# Estimates from a network trained on simulations for known or invented materials (not simulated directly)

When the interface between Cu (111) and CeO2 (110) is calculated with ML-r2SCAN+rVV10 with HSE06 band edges, the electron Schottky barrier is 0.94 eV.
When the interface between AgMg (110) and NaTaO3 (010) is calculated with ML-r2SCAN+rVV10 with HSE06 band edges, the electron Schottky barrier is 0.15 eV.
When the interface between Ga (010) and CdF2 (110) is calculated with ML-r2SCAN+rVV10 with HSE06 band edges, the electron Schottky barrier is 0.24 eV.
When the interface between RuAl (110) and LaInO3 (001) is calculated with ML-r2SCAN+rVV10 with HSE06 band edges, the electron Schottky barrier is 1.35 eV.